Estimated by a model fitted to DFT

estimated r2SCAN+rVV10 gives trigonal magnesium bromide (0001) on a cubic gallium nitride (111)A substrate a work of separation of 0.27 J/m².
estimated r2SCAN+rVV10 predicts that cubic niobium-tin(111) on a cubic tin telluride (111) substrate (remark: this method failed a lab check: work of separation) has a work of separation of 2.24 J/m².
estimated r2SCAN+rVV10 gives I4/m Nb4N5(100) on Pmn21 Te2SO7(010) (remark: this method failed a lab check: work of separation) a work of separation of 1.14 J/m².
estimated r2SCAN+rVV10 predicts that rock-salt holmium monosulfide (100) on a monoclinic yttrium disilicate (110) substrate (remark: this method failed a lab check: work of separation) has a work of separation of 1.22 J/m².
estimated r2SCAN+rVV10 predicts that cubic rubidium iodide (110) on a monoclinic alumina(100) substrate has a work of separation of 0.25 J/m².
estimated r2SCAN+rVV10 gives cubic MgAg(110) on a hexagonal aluminum nitride (10-10) substrate (remark: this method failed a lab check: work of separation) a work of separation of 1.59 J/m².
estimated r2SCAN+rVV10 predicts that C2/c NdNbO4(010) on I41/amd ScPO4(110) has a work of separation of 1.13 J/m².
estimated r2SCAN+rVV10 predicts that orthorhombic yttrium monosilicide (111) on a rhombohedral potassium lanthanum sulfide (0001) substrate (remark: this method failed a lab check: work of separation) has a work of separation of 0.24 J/m².
estimated r2SCAN+rVV10 gives cubic Pd3Sn(100) on a cubic lithium sulfide (111) substrate (remark: this method failed a lab check: work of separation) a work of separation of 1.1 J/m².
estimated r2SCAN+rVV10 predicts that Pm-3m TbHg(100) on C2/m TaSb2(10-1) has a work of separation of 2.48 J/m².
estimated r2SCAN+rVV10 predicts that bcc lithium(110) on a rhombohedral RbSmSe2(10-14) substrate (remark: this method failed a lab check: work of separation) has a work of separation of 0.84 J/m².
estimated r2SCAN+rVV10 gives bcc tantalum(100) on a rhombohedral Al6Ge5(11-20) substrate (remark: this method failed a lab check: work of separation) a work of separation of 3.94 J/m².